Neural-network predictions for possibly hypothetical materials:

ML-r2SCAN+rVV10 run on melt-quenched amorphous Nb2O5-TiO2-WO3-La2O3 (molar ratio 21.9:34.4:33.1:10.6) (remark: a learned potential made the glass) finished: energy of formation = -2.91 eV atom⁻¹
an ML model of a dielectric-dependent hybrid+SOC run on β-Ga2O3/β-Al1.5In0.5O3 on β-Al0.25In0.25Ga1.5O3(010) (remark: this method failed a lab check) finished: VBM of β-Ga2O3 relative to β-Al1.5In0.5O3 = 0.26 eV